Machine-learning estimates, not calculations

compound; theory; work of separation W_sep [J/m^2]
film of hafnium(0001) on niobium gallium carbide (0001); surrogate r2SCAN+rVV10; 5
P6422 TaSi2(10-10) on Pm-3n Mo3Ga(100); surrogate r2SCAN+rVV10; 5.1